Estimates for ideal, clean interfaces

Within ML-estimated r2SCAN+rVV10, a TiSi<sub>2</sub>(010) [Cmcm]/AgScO<sub>2</sub>(01-12) stack (remark: this method failed a lab check: work of separation) is found to have a work of separation W<sub>sep</sub> of 1.65 J m-2.

Cmcm Nb2B3(010) on Fm-3m PbTe(100) was studied in ML-estimated r2SCAN+rVV10 (remark: this method failed a lab check: work of separation), where its work of separation W<sub>sep</sub> equals 2.04 J m-2.

Within ML-estimated r2SCAN+rVV10, P-62m TaN(10-10) on P6/mmm LaZn5(10-10) is found to have a work of separation W<sub>sep</sub> of 3.71 J m-2.

Within ML-estimated r2SCAN+rVV10, rhombohedral perovskite-structured LaAlO<sub>3</sub>(10−10) with a Ce(001) overlayer (remark: this method failed a lab check: a work of adhesion's change between two substrates) is found to have a work of separation W<sub>sep</sub> of 1.55 J m-2.

a Ho(10-10)/AuZn(100) stack was studied in ML-estimated r2SCAN+rVV10, where its work of separation W<sub>sep</sub> equals 3.3 J m-2.

Within ML-estimated r2SCAN+rVV10, I4/mmm Ba2SnO4(001) on Pm-3m Mg3NF3(100) is found to have a work of separation W<sub>sep</sub> of 2.03 J m-2.

an Ir(111)/IrO<sub>2</sub>(110) stack was studied in ML-estimated r2SCAN+rVV10, where its work of separation W<sub>sep</sub> equals 2.47 J m-2.

Within ML-estimated r2SCAN+rVV10, a PtAl(111)/TaS<sub>2</sub>(0001) stack is found to have a work of separation W<sub>sep</sub> of 1.41 J m-2.